## Si8BC6N (P21/m)
ML-r2SCAN+rVV10 results
transverse sound speed: 6.6 km/s

## lanthanum gold antimonide (La3Au3Sb4) (I-43d)
ML-DFT-r2SCAN results
longitudinal sound speed: 3.8 km/s